Estimates, from a fitted model

# ML-estimated band gap [eV]
Zr7O8Sb4 0.60
Cd0.98Y0.02O 2.60
Na0.03K0.97Ag2PS4 2.92
CuCa0.15Ag0.85O2 0.88
Cs6K3InSb4 0.86
KS4SrV 1.96
Rb1.5Cs0.5PtI6 1.28
Fe2Os2O7 0.74
Cs2Mg3Se4 (space group Ibam) 3.66
Dy2Al2Ag2S3Cl8 3.59
Ag2ZnHf0.38Ge0.62S4 2.31
Ba2NbAlO6 (space group Fm-3m) 3.86
Ca0.92Mg0.08O 6.80
Ga1.65Cu0.58Se2.42 1.66
Sc0.1Dy0.9CrO3 3.17
LiInSnSe4 1.99